formula	space group	case	theory	remark	result
Ti3Sr4O10	I4/mmm, tetragonal	In substituting for Ti (InTi)	an ML model of the study of a defect (r2SCAN, against HSE06's band edges)	further charges may be stable	E_f(defect) at EF = (EV + EC)/2 for the most favorable chemical potentials 0.38 eV
AlGaSb2	P-4m2, tetragonal	O substituting for Sb (OSb), Δμ at the growth limit of lowest defect ΔHf	ML-r2SCAN+rVV10 with HSE06 band edges	further charges may be stable	ΔHf (EF = E_VBM + Eg/2) 3.32 eV
LiZnGaAs2	Fdd2	interstitial Ga, in the growth that favours it most	ML-r2SCAN with HSE06 band edges	further charges may be stable	ΔHf (EF = E_VBM + Eg/2) 2.64 eV
CdMgTe2	P3m1, trigonal	Au substituting for Cd (AuCd), Δμ at the growth limit of lowest defect ΔHf	ML-r2SCAN+rVV10 with HSE06 band edges	further charges may be stable	ΔHf (EF = E_VBM + Eg/2) 0.73 eV
Gd2MoO5	Cm	Ga on Mo's site	an ML model of the study of a defect (r2SCAN, against HSE06's band edges, with one trapped carrier's self-interaction removed)	further charges may be stable	E_f(defect) at EF = (EV + EC)/2 for the most favorable chemical potentials 0.97 eV
Ta3In2Cl9	C2/m, monoclinic	Ba at an interstitial site (Ba_i), Δμ at the growth limit of lowest defect ΔHf	ML-r2SCAN+rVV10 with HSE06 band edges	further charges may be stable	ΔHf (EF = E_VBM + Eg/2) 3.28 eV
SnCdP2	I-42d, tetragonal	P vacancy defect (VP), Δμ at the growth limit of lowest defect ΔHf	ML-r2SCAN with HSE06 band edges	further charges may be stable	ΔHf (EF = E_VBM + Eg/2) 1.40 eV
NaPO3	P-1, triclinic	H at an interstitial site (H_i), Δμ at the growth limit of lowest defect ΔHf	ML-r2SCAN with HSE06 band edges	further charges may be stable	ΔHf (EF = E_VBM + Eg/2) 1.57 eV
RuTe2	Pa-3	F on Te's site, in the growth that favours it most	ML-r2SCAN with HSE06 band edges	further charges may be stable	ΔHf (EF = E_VBM + Eg/2) 1.56 eV
YBi3O6	R-3, rhombohedral	Pb substituting for Bi (PbBi), Δμ at the growth limit of lowest defect ΔHf	ML-r2SCAN with HSE06 band edges	further charges may be stable	ΔHf (EF = E_VBM + Eg/2) -0.11 eV
Be2Si2As3Sb	C2	As vacancy, in the growth that favours it most	ML-r2SCAN with HSE06 band edges	further charges may be stable	ΔHf (EF = E_VBM + Eg/2) 2.54 eV
Sr3Mg2Cu2P4	P-3m1	Sr vacancy, in the growth that favours it most	ML-r2SCAN with HSE06 band edges	further charges may be stable	ΔHf (EF = E_VBM + Eg/2) 0.86 eV
AgSc3GeS6	P21/c, monoclinic	Sb substituting for S (SbS)	an ML model of the study of a defect (r2SCAN+rVV10, against HSE06's band edges)	further charges may be stable	E_f(defect) at EF = (EV + EC)/2 for the most favorable chemical potentials 2.10 eV
Li4GeO4	Cmcm, orthorhombic	O vacancy defect (VO), Δμ at the growth limit of lowest defect ΔHf	ML-r2SCAN with HSE06 band edges	further charges may be stable	ΔHf (EF = E_VBM + Eg/2) 1.15 eV
BeHg2Te3	Cmc21, orthorhombic	N substituting for Te (NTe), Δμ at the growth limit of lowest defect ΔHf	ML-r2SCAN+rVV10 with HSE06 band edges	further charges may be stable	ΔHf (EF = E_VBM + Eg/2) 3.19 eV
AlInCu2Te4	I-42m, tetragonal	Mg substituting for Al (MgAl), Δμ at the growth limit of lowest defect ΔHf	ML-r2SCAN+rVV10 with HSE06 band edges	further charges may be stable	ΔHf (EF = E_VBM + Eg/2) 0.10 eV
Cs3SrAgO4	Pmm2	Cs vacancy, in the growth that favours it most	ML-r2SCAN with HSE06 band edges	further charges may be stable	ΔHf (EF = E_VBM + Eg/2) 0.92 eV
GaCuTe2	I-42d, tetragonal	Cu-on-Ga antisite (CuGa), Δμ at the growth limit of lowest defect ΔHf	ML-r2SCAN with HSE06 band edges	further charges may be stable	ΔHf (EF = E_VBM + Eg/2) -0.15 eV
GaRbSe3	P21/c, monoclinic	Br substituting for Se (BrSe), Δμ at the growth limit of lowest defect ΔHf	ML-r2SCAN+rVV10 with HSE06 band edges	further charges may be stable	ΔHf (EF = E_VBM + Eg/2) 1.14 eV
CaSbO2I	Cmcm, orthorhombic	N substituting for Sb (NSb), Δμ at the growth limit of lowest defect ΔHf	ML-r2SCAN with HSE06 band edges	further charges may be stable	ΔHf (EF = E_VBM + Eg/2) 3.65 eV
LiInS2	R-3m	interstitial Ag	an ML model of the study of a defect (r2SCAN+rVV10, against HSE06's band edges)	further charges may be stable	E_f(defect) at EF = (EV + EC)/2 for the most favorable chemical potentials 0.83 eV
Ga2CS	I-42d, tetragonal	Y substituting for Ga (YGa)	an ML model of the study of a defect (r2SCAN, against HSE06's band edges)	further charges may be stable	E_f(defect) at EF = (EV + EC)/2 for the most favorable chemical potentials 3.13 eV
Bi5La3O8I8	Cmm2, orthorhombic	Pb substituting for Bi (PbBi)	an ML model of the study of a defect (r2SCAN+rVV10, against HSE06's band edges, with one trapped carrier's self-interaction removed)	further charges may be stable	E_f(defect) at EF = (EV + EC)/2 for the most favorable chemical potentials 0.25 eV
MgCdSi2P4	I-4, tetragonal	Li substituting for Cd (LiCd), Δμ at the growth limit of lowest defect ΔHf	ML-r2SCAN with HSE06 band edges	further charges may be stable	ΔHf (EF = E_VBM + Eg/2) 0.48 eV
Cd3TeS2	Fdd2, orthorhombic	Tm substituting for Cd (TmCd), Δμ at the growth limit of lowest defect ΔHf	ML-r2SCAN+rVV10 with HSE06 band edges	further charges may be stable	ΔHf (EF = E_VBM + Eg/2) 0.65 eV
monoclinic ScBiO3	-	Sn substituting for Bi (SnBi), Δμ at the growth limit of lowest defect ΔHf	ML-r2SCAN with HSE06 band edges	further charges may be stable	ΔHf (EF = E_VBM + Eg/2) 1.39 eV
SnZrS3	Pnma, orthorhombic	H at an interstitial site (H_i)	an ML model of the study of a defect (r2SCAN+rVV10, against HSE06's band edges)	further charges may be stable	E_f(defect) at EF = (EV + EC)/2 for the most favorable chemical potentials 1.04 eV
CdS	Fm-3m	interstitial H, in the growth that favours it most	ML-r2SCAN with HSE06 band edges	further charges may be stable	ΔHf (EF = E_VBM + Eg/2) 0.81 eV
CuGe12Si16P3	P1, triclinic	H at an interstitial site (H_i)	an ML model of the study of a defect (r2SCAN, against HSE06's band edges)	further charges may be stable	E_f(defect) at EF = (EV + EC)/2 for the most favorable chemical potentials 1.24 eV
Pb3GeO5	P21, monoclinic	vanadium substituting for Ge, Δμ at the growth limit of lowest defect ΔHf	ML-r2SCAN with HSE06 band edges	further charges may be stable	ΔHf (EF = E_VBM + Eg/2) -0.37 eV
InP	P63mc, hexagonal	P-on-In antisite (PIn), Δμ at the growth limit of lowest defect ΔHf	ML-r2SCAN with HSE06 band edges	further charges may be stable	ΔHf (EF = E_VBM + Eg/2) 1.68 eV